Estimated by a model fitted to DFT

At the surrogate r²SCAN+rVV10 level, TiRu(100)/ThRh₃(111) shows a work per unit area to separate the interface into two free surfaces of 4.29 J/m².
At the surrogate r²SCAN+rVV10 level, Nb(110)/TeO₂(100) (remark: this method failed a lab check: work of separation) shows a work per unit area to separate the interface into two free surfaces of 4.43 J/m².
At the surrogate r²SCAN+rVV10 level, PdCoO₂(01-15)/YCuS₂(100) (remark: this method failed a lab check: work of separation) shows a work per unit area to separate the interface into two free surfaces of 1.28 J/m².
At the surrogate r²SCAN+rVV10 level, Fe₂O₃(01-12)/Ca₂Ta₂O₇(100) shows a work per unit area to separate the interface into two free surfaces of 1.28 J/m².
According to surrogate r²SCAN+rVV10, Zr₉S₂(001)/HfH₂(112) has a work per unit area to separate the interface into two free surfaces of 2.84 J/m².
According to surrogate r²SCAN+rVV10, La(111)/KCl(110) (remark: this method failed a lab check: a work of adhesion's change between two substrates) has a reversible work per unit area to separate the interface into two free surfaces of 0.66 J/m².
At the surrogate r²SCAN+rVV10 level, OsSb₂(110)/TeO₂(101) shows a work per unit area to separate the interface into two free surfaces of 0.46 J/m².
At the surrogate r²SCAN+rVV10 level, MoP(10-10)/Ca(110) shows a work per unit area to separate the interface into two free surfaces of 2.83 J/m².
According to surrogate r²SCAN+rVV10, P63mc ZnO(10-10) on Cmc21 Rb2Se3(110) has a work per unit area to separate the interface into two free surfaces of 0.49 J/m².
At the surrogate r²SCAN+rVV10 level, YSi(111)/LaScO₃(001) (remark: this method failed a lab check: work of separation) shows a work per unit area to separate the interface into two free surfaces of 1.81 J/m².
According to surrogate r²SCAN+rVV10, ZnV₂O₆(001)/MgWO₄(010) has a work per unit area to separate the interface into two free surfaces of 0.77 J/m².
At the surrogate r²SCAN+rVV10 level, Be(0001)/tungsten carbide-structured TaN(10−10) (remark: this method has passed no lab check, and failed one on pairs that react) shows a reversible work per unit area to separate the interface into two free surfaces of 1.91 J/m².
According to surrogate r²SCAN+rVV10, HfMo₂(110)/WSi₂(001) has a work per unit area to separate the interface into two free surfaces of 4.65 J/m².
According to surrogate r²SCAN+rVV10, TiH₂(112)/cubic LaAlO₃(110) (remark: this method failed a lab check: work of separation) has a work per unit area to separate the interface into two free surfaces of 1.95 J/m².
At the surrogate r²SCAN+rVV10 level, P42/mnm CoGa3(001) on P63/mmc Tm(0001) shows a work per unit area to separate the interface into two free surfaces of 3.39 J/m².
At the surrogate r²SCAN+rVV10 level, Fm-3m Cu(110) on P21/m PbTi3O7(100) (remark: this method failed a lab check: work of separation) shows a work per unit area to separate the interface into two free surfaces of 1.02 J/m².
At the surrogate r²SCAN+rVV10 level, Pt₂Te₃(0001)/CaS(100) (remark: this method failed a lab check: work of separation) shows a work per unit area to separate the interface into two free surfaces of 0.33 J/m².
According to surrogate r²SCAN+rVV10, NbAu₂(10-10)/HfN(100) has a work per unit area to separate the interface into two free surfaces of 2.84 J/m².
At the surrogate r²SCAN+rVV10 level, Pnma NiSi(001) on Pm-3m HfRu(100) shows a work per unit area to separate the interface into two free surfaces of 4.4 J/m².
At the surrogate r²SCAN+rVV10 level, MoP(10-10)/SiC₂N₄(110) (remark: this method failed a lab check: work of separation) shows a work per unit area to separate the interface into two free surfaces of 0.53 J/m².
According to surrogate r²SCAN+rVV10, SrCaSi(001)/MgB₉N(0001) has a work per unit area to separate the interface into two free surfaces of 1.51 J/m².
According to surrogate r²SCAN+rVV10, LaSe(100)/HfB₂(10-11) has a work per unit area to separate the interface into two free surfaces of 1.62 J/m².
According to surrogate r²SCAN+rVV10, Hf₃Al₃C₅(0001)/SrTiN₂(001) (remark: this method failed a lab check: work of separation) has a work per unit area to separate the interface into two free surfaces of 1.16 J/m².
According to surrogate r²SCAN+rVV10, I4/mmm Pt2Si(101) on F-43m GaAs(111)A (remark: this method failed a lab check: work of separation) has a work per unit area to separate the interface into two free surfaces of 1.85 J/m².
At the surrogate r²SCAN+rVV10 level, HfSiS(001)/Li₂CeP₂(0001) (remark: this method failed a lab check: work of separation) shows a work per unit area to separate the interface into two free surfaces of 0.47 J/m².
At the surrogate r²SCAN+rVV10 level, Sc₅Si₃(10-10)/KTaO₃(110) (remark: this method failed a lab check: work of separation) shows a work per unit area to separate the interface into two free surfaces of 2.29 J/m².
According to surrogate r²SCAN+rVV10, Ru₂B₃(10-10)/Cu(110) has a work per unit area to separate the interface into two free surfaces of 3.5 J/m².
At the surrogate r²SCAN+rVV10 level, ZrIr₃(111)/As(0001) shows a work per unit area to separate the interface into two free surfaces of 2.36 J/m².
According to surrogate r²SCAN+rVV10, hexagonal Co(10-10)/Ti₅Si₃(10-11) has a work per unit area to separate the interface into two free surfaces of 4.45 J/m².
At the surrogate r²SCAN+rVV10 level, AlB₂(10-11)/Al(111) shows a work per unit area to separate the interface into two free surfaces of 1.81 J/m².
At the surrogate r²SCAN+rVV10 level, Mo(110)/WN(10-10) shows a work per unit area to separate the interface into two free surfaces of 3.49 J/m².
At the surrogate r²SCAN+rVV10 level, HoAs(100)/WN(0001) shows a work per unit area to separate the interface into two free surfaces of 3.02 J/m².